crystal & symmetry & theory & distance to the next valence band [eV] \\
\hline
yttrium sulfide (YS$_2$) & I$\bar{4}$2d, tetragonal & ML-r²SCAN & 0.039 \\